ML estimates.

Task: estimate the ML-r²SCAN result for (Pr,Zr)Ox-inserted amorphous SiO2/HfO2 (inserted cations: 75% Pr, 25% Zr) (remark: a learned potential made the glass; this method failed a lab check; the HfO2 is largely crystalline).
Answer: threshold voltage shift -0.493 V

Q: What does ML-r²SCAN give for (Na,Nb)Ox-inserted amorphous SiO2/HfO2 (inserted cations: 50% Na, 50% Nb) (remark: a learned potential made the glass; this method failed a lab check; the HfO2 is largely crystalline)?
A: The threshold voltage shift is -1.029 V.

Q: What does ML-r²SCAN give for amorphous SiO2/HfO2 with an oxide layer of Pa (remark: a learned potential made the glass; this method failed a lab check; the HfO2 is largely crystalline)?
A: The threshold voltage shift is -0.213 V.

Task: estimate the ML-r²SCAN result for amorphous SiO2/HfO2 with an oxide layer of 75% C and 25% Ti (remark: a learned potential made the glass; this method failed a lab check; the HfO2 is largely crystalline).
Answer: threshold voltage shift -0.407 V